Estimates, from a fitted model

For each compound: ML-estimated thermal expansion coefficient [10⁻⁶ K⁻¹]; ML-estimated bulk modulus [GPa]; ML-estimated formation enthalpy [eV per atom]; ML-estimated elastic modulus E [GPa]
Al1.84Fe0.16SiO5 5.5 181 -3.3 259
CaMgTi2O6 11 171 -3.4 257
CoCa3O4 14 123 -2.8 170
AlMnMo2N2 8 220 -0.57 294
Cu2Se3IBr 18 26.6 -0.26 31.8
Cu2Rb 28 29.3 0.14 29.7
Sb0.1ScN0.9 9 175 -2.0 294
RbYW2O8 10 107 -2.7 99